Wherever a method is named below, the value is a machine-learned estimate of what it would give, not a calculation or measurement. Some random noise has been added.

Property: work of adhesion (energy per area to part the interface into relaxed surfaces, leaving the impurity where the energy is lower); system: the Os(0001)/caesium chloride-type RuSi(110) boundary decorated with 7.2 F atoms per square nanometre (remark: not checked against measurements); estimated r2SCAN value: 0.48 J/m2.
For SiGe, ordered as zinc blende (the real alloy is random) containing substitutional N on the Ge site and one Co atom in an interstitial position as nearest neighbours, the pair binding energy (energy of the isolated neutral defects minus that of the neutral pair) expected from estimated HSE06 is 1.82 eV.
Turning to a complex of F occupying one Si site and the Ni-on-Ge substitution at nearest-neighbour separation in SiGe, ordered as zinc blende (the real alloy is random), the estimated HSE06 neutral-state binding energy amounts to 1.4 eV.
In this work, the trap binding energy (last interstitial only, all species neutral, positive if trapped) for the complex formed when a single F interstitial joins a vacant site bordered by one S in substitutional positions in germanium at the estimated HSE06 level is 1.78 eV.
With estimated r2SCAN+rVV10, the work of separation (relaxed, with the impurity staying on whichever surface gives the lower energy) for the Al(111)/Li2O(111) (antifluorite structure) junction incorporating B at a coverage of 1/4 ML (remark: this method failed a lab check: a work of adhesion's change between two substrates) is about 1.2 J/m².
Estimated r2SCAN+rVV10 | Pb(001) deposited over an amount of N equivalent to 1 ML on TaN-ended ε-TaN-type TaN(11-21) (remark: this method has passed no lab check, and failed one on pairs that react) | relaxed work of separation | 1.0 J/m2
For the bulk-to-interface segregation energy of PdSn on Si(111) with one Na atom in an interstitial position at the interface (remark: an idealized interface), estimated r2SCAN yields about -2.32 eV.
Question: For Ti at an interstitial site at the interface of Si(001) with an overlayer of amorphous In0.8Nb0.2O1.7 (remark: an idealized interface; a learned potential made the glass), what is the interfacial segregation energy in estimated r2SCAN? Answer: -1.7 eV.
In the case of Sb at a site normally held by O with B at a site normally held by Ce as its nearest neighbour in CeO2, the pair binding energy (energy of the isolated neutral defects minus that of the neutral pair) from estimated HSE06 is 4.8 eV.
Going by estimated HSE06, the neutral-pair binding energy (positive when the pair is more stable than its separate neutral parts) for a defect pair in SiGe, ordered as zinc blende (the real alloy is random) with substitutional O on the Ge site next to interstitial S should be about 3.2 eV.
